Machine-learning estimates, not calculations

P21/m NbSe3(001) on Fm-3m NaF(100)
functional: ML-predicted r2SCAN+rVV10
remark: this method failed a lab check: work of separation
work of separation: 0.3 J/m²

Ni2Si(101) [Pnma] on PtSb(10-10) [P63/mmc]
functional: ML-predicted r2SCAN+rVV10
work of separation: 2.1 J/m²

Ni3Ge(111) [Pm-3m] on SnNb2O6(100) [C2/c]
functional: ML-predicted r2SCAN+rVV10
remark: this method failed a lab check: work of separation
work of separation: 0.9 J/m²

Fe(111) [Im-3m] on Ni3Si(110) [Pm-3m]
functional: ML-predicted r2SCAN+rVV10
work of separation: 5.2 J/m²

RbHoSe2(10-14) [R-3m] on Cu3TaTe4(110) [P-43m]
functional: ML-predicted r2SCAN+rVV10
work of separation: 0.5 J/m²

CoGa(110) [Pm-3m] on ThRh3(111) [Pm-3m]
functional: ML-predicted r2SCAN+rVV10
work of separation: 3.5 J/m²

ZnF2(101) [P42/mnm] on Te2SO7(010) [Pmn21]
functional: ML-predicted r2SCAN+rVV10
work of separation: 0.3 J/m²

WP2(010) [Cmc21] on RbN3(101) [I4/mcm]
functional: ML-predicted r2SCAN+rVV10
remark: this method failed a lab check: work of separation
work of separation: 0.6 J/m²

PrB6(111) [Pm-3m] on Ba2CaWO6(101) [I4/m]
functional: ML-predicted r2SCAN+rVV10
remark: this method failed a lab check: work of separation
work of separation: 1.2 J/m²

I4/mmm Y2BiO2(001) on Cmc21 MoP2(111)
functional: ML-predicted r2SCAN+rVV10
work of separation: 2.5 J/m²

P4/nmm PaAs2(001) on P63mc CdS(10-10)
functional: ML-predicted r2SCAN+rVV10
remark: this method failed a lab check: work of separation
work of separation: 0.9 J/m²

BaPd(010) [Cmcm] on YIr2(111) [Fd-3m]
functional: ML-predicted r2SCAN+rVV10
work of separation: 2.1 J/m²